Surrogate-model predictions

1. α-SnO [P4/nmm], B on Sn's site next to Ge on Sn's site: ML-estimated HSE06 hybrid DFT (remark: shallow levels aren't counted) trap depth E<sub>c</sub> − E<sub>t</sub> (0/-) 0.14 eV
2. C (carbon) [Fd-3m, cubic], diffusion of interstitial Zr, diamond-cubic, q=+1: ML-predicted r2SCAN meta-GGA migration barrier 2.52 eV
3. alpha-aluminum(III) oxide, defect pair of a Fe interstitial and Y substituting for Al: surrogate HSE06 hybrid DFT binding energy (energy released on pairing) for Y<sub>Al</sub> (q = 0) + Fe<sub>i</sub> (q = 0) + e⁻ -> (Y<sub>Al</sub>–Fe<sub>i</sub>) (q = -1) 0.53 eV
4. m-hafnium(IV) oxide, defect pair of Sc substituting for Hf and Ag substituting for Hf: ML-predicted HSE06 hybrid DFT (remark: shallow levels aren't counted) trap level E<sub>t</sub> − E<sub>v</sub> (+/0) 0.43 eV
5. m-zirconium(IV) oxide, defect pair of Ti substituting for Zr and Fe substituting for Zr: ML-estimated HSE06 hybrid DFT (remark: shallow levels aren't counted) trap level E<sub>t</sub> − E<sub>v</sub> (-/2-) 3.3 eV
6. antiferrodistortive strontium titanium trioxide, defect pair of a Cu interstitial and Ga substituting for Sr: ML-predicted HSE06 hybrid DFT (remark: shallow levels aren't counted) trap depth E<sub>c</sub> − E<sub>t</sub> (3+/2+) 1.77 eV
7. MgO (magnesium monoxide), V<sub>Mg</sub>-mediated Fe<sub>Mg</sub> diffusion, q=-1: ML-estimated r2SCAN meta-GGA migration barrier 2.28 eV
8. beta-trisilicon tetranitride, defect pair of a Li interstitial and Te substituting for N: ML-predicted HSE06 hybrid DFT binding energy (energy released on pairing) for neutral defects 2.61 eV